Estimates, from a fitted model

For each compound: ML-estimated Debye temperature [K]; ML-estimated highest phonon frequency [wavenumbers]; ML-estimated fusion temperature [kelvin]; ML-estimated formation enthalpy [eV/atom]; ML-estimated Young's modulus [GPa]
CaCu9In2, 280 260 1152 -0.11 110
BIrTa, 320 590 2411 -0.67 360
GaPtSr, 190 200 1384 -0.82 63
CCr2, 660 650 1942 -0.16 330
KTe3TlZr (space group Pnma, orthorhombic), 140 210 1117 -0.95 33
LaNi2B2, 380 640 1645 -0.48 160
MnCrPO5, 560 1100 1650 -2.45 160
Sb2SnV4, 280 300 1546 -0.28 120
Hf2NiO4, 390 710 2138 -3.09 190
La6O12W, 370 740 2297 -3.52 150
GeO4Sr2, 400 790 2056 -2.86 110
FP (space group I4_1md, tetragonal), 210 660 343 -1.42 18
CaCu4P1.6As0.4, 310 320 1331 -0.47 120
Ca2SrS3, 390 280 2383 -2.47 100
Y3AlSi, 370 320 1704 -0.67 120
Pt2Sn3Te2, 200 190 1134 -0.48 90
CaLu2Si2, 320 310 1921 -0.75 130
Mn0.911Si1.72Al0.28, 680 490 1421 -0.30 260
IrLiSi, 320 530 1619 -0.69 160
MgSbSe, 230 270 1247 -0.81 54
C2Hf3, 400 600 3328 -0.99 280
AlAs8B7, 600 730 1791 -0.16 240
PrIr2Ge2, 270 270 2032 -0.82 170
Ce0.61Ba0.39Ni3P, 320 360 1497 -0.74 150
KTa(NO4)2, 260 1400 794 -1.21 37
Sr3NiCrO6, 410 680 1900 -2.59 160
Ti3Al0.8Sn0.2, 440 340 1762 -0.30 150
Li0.3Ta0.97Ag0.03S2, 260 450 1652 -1.27 100
Fe9NiB7, 640 710 1685 -0.29 310
As14Rh3, 350 290 1121 -0.29 160
GeW, 400 290 1987 -0.01 290
Ge6MgV6, 510 380 1621 -0.33 240